ML estimates.

We ran ML-r2SCAN+rVV10 on the single-layer MoSSe (Se side down)/TiN(100) interface and found that its Wad (unrelaxed) is 0.64 J m⁻².

We ran ML-r2SCAN+rVV10 on the single-layer InSe/AuAl2(111) interface and found that its Wad (unrelaxed) is 0.50 J m⁻².

We ran ML-r2SCAN+rVV10 on the single-layer ZrSe2/NbC(100) interface and found that its Wad (unrelaxed) is 0.95 J m⁻².

We ran ML-r2SCAN+rVV10 on the single-layer Bi2Se3/Ga(010) interface and found that its Wad (unrelaxed) is 1.00 J m⁻².

We ran ML-r2SCAN+rVV10 on the single-layer PtS2/Ru(0001) interface and found that its Wad (unrelaxed) is 2.04 J m⁻².

When the single-layer InSe/Zr(0001) interface is calculated with ML-r2SCAN+rVV10, the Wad (unrelaxed) is 4.92 J m⁻².

We ran ML-r2SCAN+rVV10 on the single-layer antimonene/Pt(110) interface and found that its Wad (unrelaxed) is 3.27 J m⁻².

When monolayer SnSe on Fe(110) is calculated with ML-r2SCAN+rVV10, the Wad (unrelaxed) is 3.10 J m⁻².

When monolayer BiOBr on Sn(100) is calculated with ML-r2SCAN+rVV10, the Wad (unrelaxed) is 0.28 J m⁻².

When the single-layer HfS2/Nb(110) interface is calculated with ML-r2SCAN+rVV10, the Wad (unrelaxed) is 2.47 J m⁻².

We ran ML-r2SCAN+rVV10 on monolayer PdSe2 on Rh(110) and found that its Wad (unrelaxed) is 3.03 J m⁻².

We ran ML-r2SCAN+rVV10 on the single-layer ZrNCl/NiSi2(111) interface and found that its Wad (unrelaxed) is 0.27 J m⁻².

When the single-layer GeS/Al(111) interface is calculated with ML-r2SCAN+rVV10, the Wad (unrelaxed) is 0.58 J m⁻².

When the single-layer MoSSe (S side down)/IrO2(110) interface is calculated with ML-r2SCAN+rVV10, the Wad (unrelaxed) is 0.52 J m⁻².

We ran ML-r2SCAN+rVV10 on the single-layer SnS/NbN(100) interface and found that its Wad (unrelaxed) is 1.60 J m⁻².

When the single-layer BiOI/Tl(10-10) interface is calculated with ML-r2SCAN+rVV10, the Wad (unrelaxed) is 0.32 J m⁻².

We ran ML-r2SCAN+rVV10 on the single-layer ZrNCl/AuIn2(111) interface and found that its Wad (unrelaxed) is 0.29 J m⁻².

When the single-layer MoS2/Ti(0001) interface is calculated with ML-r2SCAN+rVV10, the Wad (unrelaxed) is 2.98 J m⁻².

We ran ML-r2SCAN+rVV10 on the single-layer PtSe2/Td-MoTe2 interface and found that its Wad (unrelaxed) is 0.28 J m⁻².

When the single-layer Bi2Te3/Zn(0001) interface is calculated with ML-r2SCAN+rVV10, the Wad (unrelaxed) is 0.45 J m⁻².

We ran ML-r2SCAN+rVV10 on the single-layer ZrS3/Cd(0001) interface and found that its Wad (unrelaxed) is 0.46 J m⁻².

We ran ML-r2SCAN+rVV10 on the single-layer Sb2Te3/As(0001) interface and found that its Wad (unrelaxed) is 0.29 J m⁻².

When monolayer GaTe on Zn(10-10) is calculated with ML-r2SCAN+rVV10, the Wad (unrelaxed) is 0.32 J m⁻².

When the single-layer PtTe2/NbS2 interface is calculated with ML-r2SCAN+rVV10, the Wad (unrelaxed) is 0.40 J m⁻².

We ran ML-r2SCAN+rVV10 on the single-layer PdSe2/graphite interface and found that its Wad (unrelaxed) is 0.33 J m⁻².

When monolayer GaTe on CoSi2(111) is calculated with ML-r2SCAN+rVV10, the Wad (unrelaxed) is 0.33 J m⁻².

When monolayer MoSe2 on W(110) is calculated with ML-r2SCAN+rVV10, the Wad (unrelaxed) is 1.52 J m⁻².

When the single-layer GaS/Ag(100) interface is calculated with ML-r2SCAN+rVV10, the Wad (unrelaxed) is 0.47 J m⁻².

When monolayer ZrSe3 on HfN(100) is calculated with ML-r2SCAN+rVV10, the Wad (unrelaxed) is 2.81 J m⁻².

When the single-layer MoSSe (S side down)/Ti(0001) interface is calculated with ML-r2SCAN+rVV10, the Wad (unrelaxed) is 3.07 J m⁻².

We ran ML-r2SCAN+rVV10 on the single-layer PtTe2/VSe2 interface and found that its Wad (unrelaxed) is 0.32 J m⁻².

When the single-layer Bi2Se3/CoSi2(111) interface is calculated with ML-r2SCAN+rVV10, the Wad (unrelaxed) is 0.40 J m⁻².